These calculated values have been blurred a little, so none is exact

Crystal, Space group, Case, Method, Remark, Result
α-Al2O3, R-3c, Hf substituting for Al next to Zn at an Al site, approximate HSE06, -, thermodynamic charge transition level (+2/+1) from the valence band 0.11 eV
wurtzite ZnO, -, substitutional aluminum on the zinc sublattice next to chlorine on the oxygen site, approximate HSE06, -, energy released by the reaction Al_Zn(+1) + Cl_O(+1) → Al_Zn–Cl_O(+2) -1.15 eV
rutile SnO2, -, N on O's site next to Sb on Sn's site, approximate HSE06, N_O–Sb_Sn(+6) may not be converged; the host may rearrange around N_O–Sb_Sn(+6), transition level below conduction band (+6/+1) 2.31 eV
monoclinic HfO2, -, F_O-V_O complex, approximate HSE06, -, +1/0 thermodynamic level (from VBM) 5.39 eV
AlN, -, "C_N with a neighbouring V_N in the +2 charge state, wurtzite", approximate r2SCAN, -, migration energy (within the (0 0 1) plane) 2.9 eV
4H-SiC, -, Mg on Si's site next to a vacancy of Si, approximate HSE06, Mg_Si–v_Si(0) can rearrange into a lower defect; Mg_Si–v_Si(-1) can rearrange into a lower defect; the host may rearrange around Mg_Si–v_Si(-1); Mg_Si–v_Si can rearrange into a lower defect, transition level above valence band (0/-1) 1.35 eV
α-quartz SiO2, -, Al on Si's site next to C on O's site, approximate HSE06, Al_Si–C_O(-1) is lower with its parts further apart, reaction energy gain for Al_Si(-1) + C_O(0) → Al_Si–C_O(-1) -0.41 eV
wurtzite GaN, -, 1NN complex of one P atom in place of a host N atom with the Cd-on-Ga substitution, approximate HSE06, Cd_Ga–P_N(+4) can rearrange into a lower defect; Cd_Ga–P_N(+4) may not be converged; Cd_Ga–P_N can rearrange into a lower defect, +4/0 charge-state transition energy above the VBM 0.56 eV
bixbyite In2O3, -, interstitial F atom immediately neighbouring one Zr atom in place of a host In atom, approximate HSE06, F_i can rearrange into a lower defect, binding energy at E_F = the conduction band's bottom 1.06 eV
Sc2O3, -, "vacancy-assisted La on Sc sites (with V_Sc) carrying total charge -3, bixbyite", approximate r2SCAN, -, rate-limiting migration barrier (in all three dimensions) 2.62 eV
"Hf0.5Zr0.5O2 in hafnia's polar orthorhombic form, with Hf and Zr in alternate (001) planes", -, Ga on Hf's site next to W on Hf's site, approximate HSE06, a level of Ga_Hf–W_Hf may be missing, reaction energy gain for Ga_Hf(0) + W_Hf(+2) → Ga_Hf–W_Hf(+2) 0.12 eV
beta-Si3N4, P63/m, nearest-neighbour configuration of O occupying one N site and one Si atom in place of a host N atom, approximate HSE06, some electrons of O_N–Si_N(-4) may be the host's own; O_N–Si_N(-4) may not be converged; the host may rearrange around O_N(-3); some electrons of O_N(-3) may be the host's own, fixed-charge binding energy (q = -4) 0.16 eV
"hafnon, HfSiO4", -, first-neighbour pair formed by P at a site normally held by Si and substitutional F on the O site, approximate HSE06, -, location of ε(+2/0) above the valence band edge 3.99 eV
BN, -, "0 state of substitutional C on the N sublattice diffusing with a N vacancy, zinc-blende", approximate r2SCAN, -, activation energy for migration (in all three dimensions) 7.33 eV
bulk 2H-MoS2, -, Cl on S's site next to F on S's site, approximate HSE06, Cl_S–F_S(+2) has its parts in two layers, energy released by the reaction Cl_S(+1) + F_S(+1) → Cl_S–F_S(+2) 0.25 eV
C, Fd-3m, H_i defect adjacent to As on the C sublattice, approximate HSE06, -, transition level below conduction band (+1/0) 2.95 eV